{"compound": "La₄ZnGe₂", "space_group": "R3̄m", "method": "ML-r2SCAN meta-GGA", "smallest eigenvalue of the unscreened plasma frequency tensor [eV]": 1.91}
{"compound": "La14Nb3Al9In3Bi6", "space_group": "Fmm2", "method": "ML-r2SCAN meta-GGA", "smallest eigenvalue of the unscreened plasma frequency tensor [eV]": 1.10}
{"compound": "MgIrPd₄", "space_group": "Pmma", "method": "ML-r2SCAN meta-GGA", "smallest eigenvalue of the unscreened plasma frequency tensor [eV]": 2.98}
{"compound": "Sr₂RhNbP₂", "space_group": "P6̄m2", "method": "ML-r2SCAN meta-GGA", "smallest eigenvalue of the unscreened plasma frequency tensor [eV]": 0.68}
{"compound": "LaYGa", "space_group": "Immm", "method": "ML-r2SCAN meta-GGA", "smallest eigenvalue of the unscreened plasma frequency tensor [eV]": 2.09}
{"compound": "LaCrZr", "space_group": "Imma", "method": "ML-r2SCAN meta-GGA", "smallest eigenvalue of the unscreened plasma frequency tensor [eV]": 2.17}
{"compound": "HgAl4", "space_group": "R-3m", "method": "ML-r2SCAN meta-GGA", "smallest eigenvalue of the unscreened plasma frequency tensor [eV]": 8.76}
{"compound": "Sc₂CrNiC", "space_group": "P4/mmm", "method": "ML-r2SCAN meta-GGA", "smallest eigenvalue of the unscreened plasma frequency tensor [eV]": 2.33}
{"compound": "OsInGe", "space_group": "Ima2", "method": "ML-r2SCAN meta-GGA", "smallest eigenvalue of the unscreened plasma frequency tensor [eV]": 2.17}
{"compound": "Y₂PdCuSn₄", "space_group": "Amm2", "method": "ML-r2SCAN meta-GGA", "smallest eigenvalue of the unscreened plasma frequency tensor [eV]": 2.58}
{"compound": "EuZn₂Ge₂", "space_group": "I4/mmm", "method": "ML-r2SCAN meta-GGA", "smallest eigenvalue of the unscreened plasma frequency tensor [eV]": 3.30}
{"compound": "HfTiMoCu", "space_group": "P4mm", "method": "ML-r2SCAN meta-GGA", "smallest eigenvalue of the unscreened plasma frequency tensor [eV]": 4.45}
{"compound": "Y₈As₃PSe₄", "space_group": "R3̄m", "method": "ML-r²SCAN+rVV10", "smallest eigenvalue of the unscreened plasma frequency tensor [eV]": 4.10}
{"compound": "La6Sn2AsSe3", "space_group": "C2/m", "method": "ML-r²SCAN+rVV10", "smallest eigenvalue of the unscreened plasma frequency tensor [eV]": 2.45}
{"compound": "NbPtMg", "space_group": "P1̄", "method": "ML-r2SCAN meta-GGA", "smallest eigenvalue of the unscreened plasma frequency tensor [eV]": 3.26}
{"compound": "BaSrIn4", "space_group": "Pbca", "method": "ML-r2SCAN meta-GGA", "smallest eigenvalue of the unscreened plasma frequency tensor [eV]": 1.55}